Machine-learning estimates, not calculations

Q: What does ML-estimated r²SCAN+rVV10 give for a Li(110) coating on β-silicon nitride-structured Si3N4(10−10) (remark: this method failed its lab check)?
A: The work of separation is 1.8 J/m².

Q: What does ML-estimated r²SCAN+rVV10 give for P-6m2 LiPd(0001) grown on R-3m KSmS2(10-14) (remark: this method failed a lab check: work of separation)?
A: The work of separation is 1.21 J/m².

Task: estimate the ML-estimated r²SCAN+rVV10 result for P-43m Cu3VS4(110) grown on C2221 BaNb2O6(010).
Answer: work of separation 0.67 J/m²

Task: estimate the ML-estimated r²SCAN+rVV10 result for P4/mmm FePt(100) on P63/mmc Ti2InN(10-10).
Answer: work of separation 2.88 J/m²

Q: What does ML-estimated r²SCAN+rVV10 give for P63/mmc Ti2GaC(0001) grown on P-4m2 HgCdTe2(100) [zincblende (110)] (remark: this method failed a lab check: work of separation)?
A: The work of separation is 2.67 J/m².

Task: estimate the ML-estimated r²SCAN+rVV10 result for Fm-3m Rh(110) grown on Fdd2 Y3Ge5(001).
Answer: work of separation 4.29 J/m²

Task: estimate the ML-estimated r²SCAN+rVV10 result for Fm-3m Pd(110) grown on I4/mmm HfH2(101).
Answer: work of separation 3.84 J/m²

Task: estimate the ML-estimated r²SCAN+rVV10 result for P63/mmc Ti2InN(0001) grown on R-3c Ga2O3(01-12) (remark: this method failed a lab check: work of separation).
Answer: work of separation 4.15 J/m²

Q: What does ML-estimated r²SCAN+rVV10 give for Fd-3m MgAl2O4(110) grown on Fm-3m SnTe(110)?
A: The work of separation is 0.56 J/m².

Task: estimate the ML-estimated r²SCAN+rVV10 result for a Sc(0001) coating on TaB(111) (remark: this method has passed no lab check, and failed one on pairs that react).
Answer: work of separation 4.12 J/m²

Q: What does ML-estimated r²SCAN+rVV10 give for Cmcm ScGe2(021) on Fm-3m AgBr(110) (remark: this method failed a lab check: work of separation)?
A: The work of separation is 1.04 J/m².

Task: estimate the ML-estimated r²SCAN+rVV10 result for Cmc21 Si2N2O(100) grown on R-3 La4Ti3O12(0001).
Answer: work of separation 1.18 J/m²

Q: What does ML-estimated r²SCAN+rVV10 give for P63/mmc PdTe(0001) grown on P63/mmc Hf(0001)?
A: The work of separation is 3.29 J/m².

Task: estimate the ML-estimated r²SCAN+rVV10 result for Fm-3m PtIn2(110) grown on Fm-3m KF(100) (remark: this method failed a lab check: work of separation).
Answer: work of separation 0.3 J/m²

Task: estimate the ML-estimated r²SCAN+rVV10 result for Pm-3m TiTc(100) on Im-3m Cs(110).
Answer: work of separation 0.95 J/m²

Task: estimate the ML-estimated r²SCAN+rVV10 result for P63mc CdSe(0001)A grown on F-43m ZnTe(111)B.
Answer: work of separation 1.3 J/m²